# Estimates from a network trained on simulations for known or invented materials

| Crystal | Space group | Functional | Unscreened intraband plasma energy [eV] |
|---|---|---|---|
| Mg3Ni2Ag | P4/mmm | ML-r2SCAN meta-GGA | 6.16 |
| GaPd3Sn intermetallic | Imma, no. 74 | ML-r2SCAN meta-GGA | 4.96 |
| W10Ge7 (tungsten germanide) | P-31m, no. 162 | ML-r2SCAN meta-GGA | 3.10 |
| Nb12Ga3Ge (niobium gallium germanide) | Pmmm, no. 47 | ML-r2SCAN meta-GGA | 3.53 |
| Mg4GaNb3N8 (magnesium gallium niobium nitride) | R-3m, no. 166 | ML-r2SCAN meta-GGA | 3.82 |
| Ru4AgSi5 (ruthenium silver silicide) | P4/mmm, no. 123 | ML-r2SCAN meta-GGA | 4.77 |
| NbTi2C | R-3m | ML-r2SCAN meta-GGA | 4.40 |
| TlIn8Ag20Sn3 intermetallic | Ibam, no. 72 | ML-r2SCAN meta-GGA | 4.89 |
| LaAl3Tl4 intermetallic | P4/mmm, no. 123 | ML-r2SCAN meta-GGA | 4.99 |
| La3AuAg2In3 intermetallic | P-62m, no. 189 | ML-r2SCAN meta-GGA | 2.61 |
| LiSrB2 (lithium strontium boride) | R-3m, no. 166 | ML-r2SCAN meta-GGA | 3.70 |
| CCu2Sn8 | C2/m, no. 12 | ML-r2SCAN meta-GGA | 4.38 |
| As3Pd4Ga4 | Immm | ML-r2SCAN meta-GGA | 4.24 |
| Mn2V7Ni8Pt7 intermetallic | P-6, no. 174 | ML-r2SCAN meta-GGA | 2.31 |
| Rh5Ir intermetallic | P4/mmm, no. 123 | ML-r2SCAN meta-GGA | 8.93 |
| Au3Ga2Mn3Sc2Y2 | Cm, no. 8 | ML-r2SCAN meta-GGA | 2.16 |
| AgZnIn3 intermetallic | Cmcm, no. 63 | ML-r2SCAN meta-GGA | 6.93 |
| ScRuIn2 | Cmcm | ML-r2SCAN meta-GGA | 3.75 |
| Ga5Ge2 (gallium germanide) | P4/mmm, no. 123 | ML-r2SCAN meta-GGA | 9.47 |
| Mg2Ca intermetallic | P-62m, no. 189 | ML-r2SCAN meta-GGA | 4.89 |
| Sc9AlIn4Ge (scandium aluminum indium germanide) | P4/mmm, no. 123 | ML-r2SCAN meta-GGA | 1.91 |
| Ho5GaSb2 (holmium gallium antimonide) | I4/mcm, no. 140 | ML-r2SCAN meta-GGA | 2.21 |
| Sr3Hf2Si3Pt4Rh3 | Pmmn, no. 59 | ML-r2SCAN meta-GGA | 2.71 |
| Lu10Ga6N (lutetium gallium nitride) | Cm, no. 8 | ML-r2SCAN meta-GGA | 1.52 |
| Ce2Pd2Cd intermetallic | P4/mbm, no. 127 | ML-r2SCAN meta-GGA | 2.78 |
| EuMnIrO6 (europium manganese iridium oxide) | P312, no. 149 | ML-r2SCAN meta-GGA | 0.93 |
| Ce4NaAs (cerium sodium arsenide) | P4/mcc, no. 124 | ML-r2SCAN meta-GGA | 2.04 |
| Ca6Rh5Ir intermetallic | Cmmm, no. 65 | ML-r2SCAN meta-GGA | 5.63 |
| CoAu7 | Fm-3m | ML-r2SCAN meta-GGA | 5.20 |
| Y2MgTa3Ga4 intermetallic | P-4m2, no. 115 | ML-r2SCAN meta-GGA | 3.20 |
| MgAl5 intermetallic | P4/mmm, no. 123 | ML-r2SCAN meta-GGA | 9.93 |
| SrMnFe3Si5 (strontium manganese iron silicide) | C222, no. 21 | ML-r2SCAN meta-GGA | 2.02 |